Surrogate-model predictions

With surrogate r²SCAN+rVV10, we obtain for hexagonal HfB2 (10-11) deposited on α-Al (110) a work of separation of 2.7 J m⁻².